Crystal  Space group  Functional  E_g (r2SCAN, no SOC) [eV]
Ge5Li6N2O5  No. 2  ML-r2SCAN  1.64